Values estimated by a neural network for materials that may not exist.

We ran ML-r²SCAN on tetragonal LaSb4Zn2 (I4/mmm) and found that its density of states at the Fermi level is 0.373 per eV per atom.